# Properties predicted by machine learning for materials that may not exist (not simulated directly)

compound	space group	case	functional	remark	result
tetragonal MgCdZn₂Se₄	I-42m, no. 121	chromium on the magnesium site (Cr_{Mg})	ML-HSE06 hybrid DFT	further charges may be stable	charge-state transition level (0/-) referenced to the VBM 2.22 eV
Ge8Sn2C3N3	P-3m1	-	ML-r2SCAN meta-GGA	-	predicted E_gap 0.00 eV
amorphous Ti80B20 oxide	-	-	ML-r2SCAN+rVV10	a learned potential made the glass	per-atom formation energy -3.13 eV per atom
cubic GeNi₄Au	F-43m, no. 216	nickel vacancy hopping, path: the easiest	ML-r2SCAN on a learned potential's paths	-	diffusion barrier 0.81 eV
Cr₃Ca/Al₂O₃	-	-	ML-r2SCAN meta-GGA	a learned potential made the glass; this method failed a lab check	effective work function (EWF) 3.30 eV
Si8H2Ag5Br5O9	P-1	-	ML-r2SCAN+rVV10	-	effective mass of holes 2.16 m₀
bcc vanadium	-	dilute Al solute	ML-r2SCAN meta-GGA	-	solution energy E_sol (elemental solute reference) -0.75 eV
tetragonal Sr₂OsCuO	P4/mmm, no. 123	-	ML-r2SCAN meta-GGA	-	ΔHf -0.82 eV per atom
tetragonal zirconium germanate (ZrGeO₄)	I4₁md, no. 109	(100)-oriented surface	ML-r2SCAN meta-GGA	-	E_vac − E_VBM 7.76 eV
monoclinic CsKCdI₄	P2₁/m, no. 11	-	ML-r2SCAN+rVV10	-	shear modulus 4.42 GPa
triclinic CuMnCr₂O₆	P1, no. 1	(1-10)-oriented surface	ML-r2SCAN+U	-	E_vac − E_VBM 5.76 eV
triclinic C₂₂H₂₄N₄O₄Ca	P-1, no. 2	-	ML-r2SCAN+rVV10	-	effective mass of holes 11.8 m₀
orthorhombic Ba₂AgF₈	Immm, no. 71	-	ML-r2SCAN meta-GGA	-	effective mass of holes 8.2 m₀
Se6PtZn	Pm-3	(312) surface	ML-r2SCAN meta-GGA	-	specific surface energy 0.30 J/m^2
tetragonal zinc aluminum selenide (ZnAl₂Se₄)	I-4, no. 82	-	ML-r2SCAN meta-GGA	-	clamped-ion permittivity ε∞ computed with the r2SCAN functional 5.64
trigonal strontium zinc oxide (SrZnO₂)	P3₁21, no. 152	-	ML-r2SCAN meta-GGA	-	optical dielectric constant 3.62
rhombohedral molybdenum sulfide selenide (MoSeS)	R3m, no. 160	phosphorus on the sulfur site (P_{S})	ML-r2SCAN+rVV10 with HSE06 band edges	further charges may be stable	charge-state transition level (0/-) referenced to the VBM 0.03 eV
Zn3TeO6	R3	-	ML-r2SCAN meta-GGA	without LO-TO splitting	ω_max(Γ) 701 cm-1
P63/mmc Cd(0001) on P63/mmc Zr(0001)	-	-	ML-r2SCAN+rVV10	this method failed a lab check	work of interfacial separation 2.51 J/m^2
NiTe₂/1L Sb₂Te₃	-	-	ML-r2SCAN+rVV10 with HSE06 band edges	this method failed a lab check	Ec − EF at the interface 0.04 eV
LaN(100)/K₃OI(110) heterojunction	-	-	ML-r2SCAN+rVV10 with HSE06 band edges	-	VBO (film − the substrate) 0.64 eV
ZrTe(10-11) on CaO(100)	-	-	ML-r2SCAN+rVV10 with HSE06 band edges	this method failed a lab check	Ec − EF at the interface 0.95 eV
Mg	I-43m	dilute Ru solute	ML-r2SCAN meta-GGA	-	solution energy E_sol (elemental solute reference) 0.06 eV
monoclinic Er₃Ni₁₉B₁₀	C2/m, no. 12	-	ML-r2SCAN meta-GGA	-	ΔHf -0.46 eV per atom
tetragonal La₂Ni₃PtGe₄	P-4m2, no. 115	-	ML-r2SCAN meta-GGA	-	bulk modulus K 125 GPa
In0.5Al0.0625Ga0.4375As/In0.0625Al0.9375As0.3125P0.6875 on AlAs0.875P0.125(001)	-	-	ML-HSE06 + SOC	this method failed a lab check	CBO (second layer − the first layer) 0.16 eV
rhombohedral CaLuY₂	R-3m, no. 166	-	ML-r2SCAN meta-GGA	-	predicted E_gap 0.00 eV
K₀.₅Ag₀.₅Ta₀.₅Nb₀.₅O₃/PbSnO₃ interface grown on SrTiO₃(001)	-	-	an ML model of a dielectric-dependent hybrid + SOC	this method failed a lab check	VBO (first layer − the second layer) -0.17 eV
I in Cu at 400 K	-	-	ML-r2SCAN meta-GGA	-	Gibbs free energy of grain boundary segregation -1.32 eV
In₀.₀₆₂₅Ga₀.₉₃₇₅P₀.₆₈₇₅Sb₀.₃₁₂₅/InP interface grown on InP(001)	-	-	ML-HSE06 + SOC	this method failed a lab check	CBO (second layer − the first layer) -0.26 eV
cubic Ga₈BiAs₇	F-43m, no. 216	(311)-oriented surface	ML-r2SCAN meta-GGA	-	specific surface energy 0.76 J/m^2
triclinic Sr₃HfO₅	P-1, no. 2	antisite oxygen on the strontium sublattice (O_{Sr})	ML-r2SCAN+rVV10 with HSE06 band edges	further charges may be stable	charge-state transition level (+/0) referenced to the VBM 1.00 eV